Machine-learning estimates, not calculations

crystal; theory; work of separation [J/m²]
hexagonal NdGa₂ (101̄1)/hexagonal Dy (101̄0) interface; ML-estimated r²SCAN+rVV10; 2.2